Ni3V (space group C2/m); ML-DFT (r2SCAN); elastic anisotropy index Aᵁ 0.8
K2Cs2TeO5 (space group P42/mnm); ML-DFT (r2SCAN); elastic anisotropy index Aᵁ 0.7
Rh3Sn4In2Zn3V2 (space group Imm2); ML-DFT (r2SCAN); elastic anisotropy index Aᵁ 0.16
K4MoO2(PO4)2 (space group P42/nmc); ML-DFT (r2SCAN); elastic anisotropy index Aᵁ 0.4
C26H32Ca2N6O12 (space group P-1); ML-r²SCAN+rVV10; elastic anisotropy index Aᵁ 5
Mn2Y3Ge4 (space group C2/m); ML-DFT (r2SCAN); elastic anisotropy index Aᵁ 0.4
Ni10Nb2CaGe10 (space group Cmmm); ML-DFT (r2SCAN); elastic anisotropy index Aᵁ 0.16
SnAu2ZnS4 (space group I-42m); ML-DFT (r2SCAN); elastic anisotropy index Aᵁ 1.8
BeSnIr2 (space group Pmmn); ML-DFT (r2SCAN); elastic anisotropy index Aᵁ 0.7
Ba15Ca2Hg2Pd2Rh2 (space group Fmmm); ML-DFT (r2SCAN); elastic anisotropy index Aᵁ 0.3
Ti4CTe5 (space group C2/m); ML-r²SCAN+rVV10; elastic anisotropy index Aᵁ 0.5
Sn2H3CPO3F2 (space group P-1); ML-r²SCAN+rVV10; elastic anisotropy index Aᵁ 1.6